Approximate values from a learned model for materials that may not exist (not calculations).

| Crystal | Space group | System | Method | Remark | Acceptor ionization energy (0/−) [eV] |
|---|---|---|---|---|---|
| half-Heusler YPtSb | - | substitutional silicon impurity at the antimony site (SiSb) | ML-r2SCAN with HSE06 band edges | further charges may be stable | 0.00 |
| monoclinic Ga4SiO8 | C2/m | substitutional niobium impurity at the gallium site (NbGa) | ML-r2SCAN with HSE06 band edges | further charges may be stable | 4.54 |
| Ag2CdGeTeSe3 | Cm | N on Se's site | ML-r2SCAN+rVV10 with HSE06 band edges | further charges may be stable | 0.07 |
| MgSc2Cu6SiSe8 | R3m | Pt on Sc's site | ML-r2SCAN+rVV10 with HSE06 band edges | further charges may be stable | 0.60 |
| pirquitasite (Ag2ZnSnS4) | I-4 | substitutional phosphorus impurity at the sulfur site (PS) | ML-DD-RSH-CAM | further charges may be stable | 1.29 |
| orthorhombic LiGe3P3 | Pmc21 | substitutional antimony impurity at the germanium site (SbGe) | ML-DFT-HSE06 | further charges may be stable | 1.31 |
| Ag2Al2TeSe3 | C2 | Zr on Te's site | ML-DFT-HSE06 | further charges may be stable | 1.48 |
| tetragonal GaAlSb2 | P-4m2 | substitutional iron impurity at the gallium site (FeGa) | ML-r2SCAN+rVV10 with HSE06 band edges | further charges may be stable | 0.35 |